At the ML-r2SCAN+U level, a (001)-oriented clinopyroxene SrCoGe2O6 surface shows a predicted Eg(surface) of 2.56 eV.

According to ML-r2SCAN, the (110) surface of Ni4TiGeO8 [F-43m] has a predicted Eg(surface) of 1.79 eV.

At the ML-r2SCAN level, a (01-1)-oriented Mg4HfN4 surface [P-1, triclinic] shows a predicted Eg(surface) of 0.98 eV.

At the ML-r2SCAN level, the (011) surface of CuPb(PO4)2 [P21/m] shows a predicted Eg(surface) of 0.59 eV.